None of the values below was calculated or measured; each is a machine-learned estimate of what the named method would yield. Some random noise has been added.

For the E_bind (neutral pair from neutral constituents, positive if bound) for zinc at an interstitial site complexed with oxygen-site chlorine in tetragonal germanium dioxide, the ML-hybrid DFT (HSE06) value is about -0.15 eV.
Checked the ML-hybrid DFT (HSE06) binding energy (positive if they attract) (between neutral defects) for Ge incorporated on the Zn sublattice complexed with Bi incorporated on the Te sublattice (Ge<sub>Zn</sub>–Bi<sub>Te</sub>) in zinc-blende ZnTe and got about 2.5 eV.
Based on ML-hybrid DFT (HSE06), the binding energy (positive if they attract) (between neutral defects) for Te on O's site next to interstitial N in InGaZnO4 (P2/m, an ordered alloy) is estimated at about 0.5 eV.
In this work, the pairing energy (neutral pair from neutral constituents, positive means attraction) for the complex formed by cadmium substituting for strontium and sodium at an interstitial site in antiferrodistortive strontium titanate at the ML-hybrid DFT (HSE06) level is 1.81 eV.
In ML-hybrid DFT (HSE06), the binding energy (neutral pair from neutral constituents, > 0 is attractive) associated with Au at an interstitial site next to Nb at an interstitial site (Au(i)–Nb(i)) in monoclinic HfO2 (P21/c) is 2.07 eV.
The ML-hybrid DFT (HSE06) value of the binding energy (positive if they attract) (between neutral defects) for Au on Ti's site next to La on Ti's site in rutile TiO2 (P42/mnm) is -0.1 eV.
With the ML-hybrid DFT (HSE06) functional, the binding energy for neutral pair from neutral constituents (positive means attraction) for Ga-site La paired with an Ag interstitial in GaN works out to 0.4 eV.
If you need the binding energy (positive if they attract) (between neutral defects) for the (B_Ga + Liᵢ) complex in CuAu-I ordered In₀.₅Ga₀.₅As (P4̄m2, No. 115, atomically ordered alloy), ML-hybrid DFT (HSE06) gives 0.4 eV.
Within the ML-hybrid DFT (HSE06) approximation, the complex binding energy (neutral pair from neutral constituents, positive means attraction) for Cd on In's site next to Ru on In's site in zinc-blende InP (F-43m) takes the value 0.1 eV.
